Neural-network predictions for known or invented materials (not calculations)

crystal & method & remark & result \\
\hline
melt-quenched amorphous (SiO₂)₀.₆₂(TiO₂)₀.₃₈ & ML-DFT (r2SCAN) & a learned potential made the glass & predicted gap with tail states 3.4 eV \\
melt-quenched amorphous (Al₂O₃)₀.₂₈₁(GeO₂)₀.₃₃₁(La₂O₃)₀.₁₅₈(TiO₂)₀.₂₃ & ML-hybrid DFT (HSE06) & a learned potential made the glass & predicted gap with tail states 4.9 eV \\
melt-quenched amorphous Ge₂₆S₇₄ (at.%) & ML-hybrid DFT (HSE06) & a learned potential made the glass & predicted gap without tail states 3.2 eV \\
melt-quenched amorphous Ge₀.₇₁Mg₀.₂₉O₁.₁₈₁N₀.₃₅₃ & ML-hybrid DFT (HSE06) & a learned potential made the glass & predicted gap with tail states 3.7 eV \\